As (R-3m, #166), single manganese impurity atom by ML-r²SCAN+rVV10 → E_sol relative to the pure solute element 0.3 eV